# Estimates from a network trained on simulations for real and hypothetical materials

ML-r²SCAN gives the interchange of one Pd atom and one Ge atom in PdGe3 in Cmce, No. 64 (charge: 0) a total energy change on exchanging the positions of two nearby atoms of 1.22 eV.

ML-r²SCAN+rVV10 predicts that the (120) surface of Cd2TeS in Pna21 has a γ_surf of 0.40 J/m².

ML-r²SCAN predicts that RaLa2ZnTe5 in I4/mcm has an optical dielectric constant calculated with r2SCAN of 9.0.

ML-r²SCAN predicts that a neutral Mg vacancy in MgZnSi2As4 in I-4 (Mg-rich) has an E_f of 3.46 eV.

ML-RPBE predicts that the (10-12) face of Ti2Co3Ga in P63/mmc, No. 194 has an E_ads(N) from RPBE of -1.21 eV.

ML-r²SCAN with HSE06 band edges predicts that the Au3Zn/c-BN(110) interface (remark: this method failed a lab check) has an Ec − EF at the interface of 2.26 eV.

ML-r²SCAN gives Hf14ZnAs9 in P-43n, No. 218 an electron-phonon resistivity at 300 K of 108 μΩ cm.

ML-r²SCAN gives HfNi4Al2 in P21/m an ωp of 3.41 eV.

ML-HSE06 gives Sc4Ge3S12 in R3c, No. 161 a predicted VBM–CBM gap of 2.60 eV.

ML-r²SCAN+U predicts that Ca3Ni3PdO8 in R-3m, No. 166 has a formation energy per atom of -1.94 eV atom⁻¹.

ML-r²SCAN predicts that CuCa2GaS4 in Cm, No. 8 (at 300 kelvin) has an isotope-pure lattice thermal conductivity (LTC) of 1.80 W m-1 K-1.

an ML model of the study of adsorption in HSE06 (starting from r²SCAN's structures) gives the (11-1) face of La2Ir2Si in C2/c, No. 15 an energy of hydrogen adsorption with the Heyd–Scuseria–Ernzerhof (HSE06) functional of -0.77 eV.

ML-r²SCAN+rVV10 predicts that a-Hf–Zr–La–Ti–O (12 at.% Hf, 11.4 at.% Zr, 6.5 at.% La, 4.5 at.% Ti and 65.6 at.% O) (remark: a learned potential made the glass) has an energy of formation ΔEf of -3.69 eV atom⁻¹.

ML-r²SCAN+rVV10 with HSE06 band edges predicts that PbI2(0001) [4H polytype] deposited on ferroelectric orthorhombic HfO2(110), lattice match 2 has a barrier height for holes going from PbI2 to HfO2 of 0.40 eV.

ML-r²SCAN gives MgTlF5 in C2/c, No. 15 a predicted VBM–CBM gap of 3.55 eV.

ML-HSE06 predicts that the (213) face of Ba3CrO5 in I4/mcm, No. 140 (from the bulk band edges) has an E_vac − E_VBM of 3.27 eV.